Surrogate-model predictions

B-terminated aluminium diboride-structured VB2(0001) with a Cd(0001) overlayer; ML-predicted r²SCAN+rVV10 (remark: this method has passed no lab check, and failed one on pairs that react); work of separation: 1.59 J/m²
Cu(111) grown on YOF(01-12); ML-predicted r²SCAN+rVV10 (remark: this method failed a lab check: work of separation); work of separation: 0.82 J/m²
V5Si3(110) grown on NbSi2(10-10); ML-predicted r²SCAN+rVV10; work of separation: 4.24 J/m²
Ba2CaWO6(001) grown on LaYO3(100); ML-predicted r²SCAN+rVV10; work of separation: 1.28 J/m²
CaCrO4(101) grown on CaIn2P2(0001); ML-predicted r²SCAN+rVV10; work of separation: 0.86 J/m²
Ta2Ni(211) grown on BiOF(001); ML-predicted r²SCAN+rVV10 (remark: this method failed a lab check: work of separation); work of separation: 1.65 J/m²
ScSb(100) grown on Li3PO4(101); ML-predicted r²SCAN+rVV10 (remark: this method failed a lab check: work of separation); work of separation: 0.52 J/m²
Fm-3m BaO(100) on Pnma YScO3(100); ML-predicted r²SCAN+rVV10; work of separation: 1.05 J/m²
YSi(001) grown on TiRe(110); ML-predicted r²SCAN+rVV10; work of separation: 3.18 J/m²
ThTe(110) grown on CoSi2(111); ML-predicted r²SCAN+rVV10; work of separation: 2.15 J/m²
TmAu(110) grown on AcH2(110); ML-predicted r²SCAN+rVV10; work of separation: 1.58 J/m²
wolframite-structured InTaO4(010) with a Sn(100) overlayer; ML-predicted r²SCAN+rVV10 (remark: this method failed a lab check: a work of adhesion's change between two substrates); work of separation: 0.82 J/m²